Task: estimate the ML-r2SCAN result for the (001) surface of PrAsO4 (space group I41/amd).
Answer: surface formation energy 0.8 J m-2

Q: What does ML-r2SCAN+rVV10 give for triclinic GeSbTe (space group P-1, #2)?
A: The mean κ_lat at 300 K with no phonon–isotope scattering (r2SCAN phonon BTE) is 2.6 W m-1 K-1.

Q: What does an ML model of the study of adsorption in HSE06 (starting from r2SCAN's structures) give for the rhombohedral Sn2Pb2As3(0001) surface (space group R-3m, #166)?
A: The S adsorption energy (HSE06) is 0.2 eV.

Q: What does ML-TASK give for trigonal Hf2ScNaS6 (space group P-31m, #162)?
A: The predicted band gap is 2.4 eV.